# Approximate values from a learned model (not calculations)

an ML model of the study of adsorption in HSE06 (starting from r2SCAN's structures) run on Sr2Ag2SnO4F4 in C2, (102) surface finished: adsorption energy of CO by HSE06 = -0.92 eV
ML-r2SCAN run on F9MoSn3 (20-1) in Cc, No. 9, from the bulk band edges finished: ionization potential = 6.02 eV
ML-r2SCAN+rVV10 run on 1L-SnSe in contact with Ag (111) finished: unrelaxed work of separation = 0.88 J/m²
an ML model of a dielectric-dependent hybrid + spin-orbit coupling run on PbSnO3/Sr0.5Pb0.5Sn0.5Ge0.5O3 heterojunction on SrTiO3(001) (remark: this method failed a lab check) finished: hole barrier from the first layer into the second = 0.05 eV
ML-r2SCAN run on Al2Mg2N4Sr in Cm, No. 8 finished: static permittivity = 13.9
an ML model of a dielectric-dependent hybrid + spin-orbit coupling run on β-Al1.25In0.25Ga0.5O3/β-Ga1.25Al0.75O3 heterojunction on β-Al0.5In0.5GaO3(001) (remark: this method failed a lab check) finished: electron barrier from the first layer into the second = -0.08 eV
ML-r2SCAN+U run on Ca3Co2Si4O14 in Cm finished: hole mass = 8.9 m_e
ML-r2SCAN run on P0.7Sn0.21Ta0.09Ox glass (remark: a learned potential made the glass) finished: static dielectric constant = 7.21